crystal, symmetry, functional, ΔEf [eV per atom]
orthorhombic O33TlV13, Pmmm, ML-r²SCAN, -2.4